A fitted model's guesses (not simulated directly):

## MgZnV(PO4)2F2 (P-1, no. 2)
ML-r2SCAN+U results
Poisson's ratio: 0.261

## ScHf2B2 (I4/mmm)
ML-r2SCAN meta-GGA results
Poisson's ratio: 0.215

## ordered Hf1.5Ti1.5Rh (R3, no. 146)
ML-r2SCAN meta-GGA results
Poisson's ratio: 0.342

## Ti5MnAl3Co3Ni2Pd (P4/mmm, no. 123)
ML-r2SCAN meta-GGA results
Poisson's ratio: 0.269

## CdICl (Cmc2_1, no. 36)
ML-r2SCAN+rVV10 results
Poisson's ratio: 0.294

## Ba4CuAg3 (R-3m, no. 166)
ML-r2SCAN meta-GGA results
Poisson's ratio: 0.291

## Ti2W2N3 (P-3m1, no. 164)
ML-r2SCAN meta-GGA results
Poisson's ratio: 0.268

## TiPdMnRu (P4mm, no. 99)
ML-r2SCAN meta-GGA results
Poisson's ratio: 0.307

## SrAu2(SO4)4 (Fdd2, no. 43)
ML-r2SCAN meta-GGA results
Poisson's ratio: 0.274

## PtAuZn3 (C2/c)
ML-r2SCAN meta-GGA results
Poisson's ratio: 0.384

## Ba2SrLa6O12 (R-3c, no. 167)
ML-r2SCAN meta-GGA results
Poisson's ratio: 0.316

## Sr2MnAl3Bi4 (P-4m2, no. 115)
ML-r2SCAN meta-GGA results
Poisson's ratio: 0.358

## ZnIn2GeO6 (R3, no. 146)
ML-r2SCAN meta-GGA results
Poisson's ratio: 0.323

## MgMn2Se4 (Fd-3m, no. 227)
ML-r2SCAN meta-GGA results
Poisson's ratio: 0.406

## LaCoIrGe2 (I-4m2, no. 119)
ML-r2SCAN meta-GGA results
Poisson's ratio: 0.266

## Sc5NBi2Sb (P4/mmm, no. 123)
ML-r2SCAN meta-GGA results
Poisson's ratio: 0.274